amorphous SiO2-MgO-HfO2 (molar ratio 90:7:3); ML-r2SCAN (remark: a learned potential made the glass); formation energy -2.92 eV/atom
amorphous Si73Y23Sr4 oxide; ML-r2SCAN (remark: a learned potential made the glass); formation energy -3.13 eV/atom
amorphous La0.41Si0.33Al0.26O1.38N0.19; ML-r2SCAN (remark: a learned potential made the glass); formation energy -3.10 eV/atom
amorphous Ga20Si11S49Te20; ML-r2SCAN+D3 (remark: a learned potential made the glass); formation energy -0.47 eV/atom
amorphous Si54Al46 oxide; ML-r2SCAN (remark: a learned potential made the glass); formation energy -2.99 eV/atom
amorphous Si45Mg37V18 oxynitride with 35% N; ML-r2SCAN (remark: a learned potential made the glass); formation energy -2.22 eV/atom
amorphous Se41As37Ge8Te8Si6; ML-r2SCAN+D3 (remark: a learned potential made the glass); formation energy -0.06 eV/atom
amorphous Si0.54La0.4Sc0.06O0.94N0.55; ML-r2SCAN (remark: a learned potential made the glass); formation energy -2.59 eV/atom
amorphous Se47Sb25Si23Ge5; ML-r2SCAN+D3 (remark: a learned potential made the glass); formation energy -0.19 eV/atom
amorphous Se43Sb34Te14Ge9; ML-r2SCAN+D3 (remark: a learned potential made the glass); formation energy -0.12 eV/atom
amorphous Al45Si42Mg13 oxide; ML-r2SCAN (remark: a learned potential made the glass); formation energy -3.00 eV/atom
amorphous Si65Ta24La11 oxynitride with 28% N; ML-r2SCAN (remark: a learned potential made the glass); formation energy -2.41 eV/atom
amorphous La2O3-SiO2-Al2O3 (molar ratio 42.3:54:3.6); ML-r2SCAN (remark: a learned potential made the glass); formation energy -3.45 eV/atom
amorphous As28Ge20Te27Se25; ML-r2SCAN+D3 (remark: a learned potential made the glass); formation energy 0.01 eV/atom
amorphous Ge39Se25Te15Si11As10; ML-r2SCAN+D3 (remark: a learned potential made the glass); formation energy -0.02 eV/atom
amorphous Ga2O3-TiO2-Y2O3-SrO (molar ratio 26.7:44.4:21.5:7.4); ML-r2SCAN (remark: a learned potential made the glass); formation energy -3.00 eV/atom
amorphous SiO2-TiO2-La2O3 (molar ratio 67.7:26.5:5.8); ML-r2SCAN (remark: a learned potential made the glass); formation energy -3.05 eV/atom
amorphous Se80Sb8S8Si4; ML-r2SCAN+D3 (remark: a learned potential made the glass); formation energy 0.00 eV/atom
amorphous Si0.66Sc0.34O1.59N0.16; ML-r2SCAN (remark: a learned potential made the glass); formation energy -2.96 eV/atom
amorphous Sb32Sn9Se42Te17; ML-r2SCAN+D3 (remark: a learned potential made the glass); formation energy -0.18 eV/atom
amorphous Se50Si50; ML-r2SCAN+D3 (remark: a learned potential made the glass); formation energy -0.29 eV/atom
amorphous Sb13Ga19Ge7Se50S11; ML-r2SCAN+D3 (remark: a learned potential made the glass); formation energy -0.40 eV/atom
amorphous Se84As10Ge6; ML-r2SCAN+D3 (remark: a learned potential made the glass); formation energy 0.01 eV/atom
amorphous As79Sr21 oxide; ML-r2SCAN (remark: a learned potential made the glass); formation energy -2.07 eV/atom
amorphous Si68Sc14Al14Y4 oxide; ML-r2SCAN (remark: a learned potential made the glass); formation energy -3.07 eV/atom
amorphous Se45Sc41La14 oxynitride with 34% N; ML-r2SCAN (remark: a learned potential made the glass); formation energy -2.14 eV/atom
amorphous SiO2-SrO-La2O3 (molar ratio 44.7:43.6:11.7); ML-r2SCAN (remark: a learned potential made the glass); formation energy -3.29 eV/atom
amorphous As74Al26 oxide; ML-r2SCAN (remark: a learned potential made the glass); formation energy -2.18 eV/atom
amorphous Si10P3Te69Se18; ML-r2SCAN+D3 (remark: a learned potential made the glass); formation energy 0.02 eV/atom
amorphous Se38Ge33As29; ML-r2SCAN+D3 (remark: a learned potential made the glass); formation energy -0.05 eV/atom
amorphous Si36Al34La30 oxide; ML-r2SCAN (remark: a learned potential made the glass); formation energy -3.26 eV/atom
amorphous Si24Te59S17; ML-r2SCAN+D3 (remark: a learned potential made the glass); formation energy -0.13 eV/atom